Machine-learning estimates, not calculations

According to surrogate HSE06, substitutional Cl on the O site and substitutional Mn on the Ga site side by side in β-Ga2O3 (remark: shallow levels aren't counted) has a position of the +2/+1 level above the VBM of 1.09 eV.
According to ML-estimated HSE06, Be at an interstitial site adjacent to a single C atom replacing Al in wurtzite AlN has a binding energy, neutral complex from neutral partners of 3.87 eV.
At the ML-HSE06 level, Fe on Al's site next to Se on O's site in α-Al2O3 (remark: shallow levels aren't counted) shows a transition level above valence band (+3/+2) of 0.69 eV.
According to surrogate HSE06, a complex of Cd occupying one C site and one Cl atom in place of a host C atom at nearest-neighbour separation in 4H-SiC has a binding energy at E_F = the conduction band's bottom of 0.46 eV.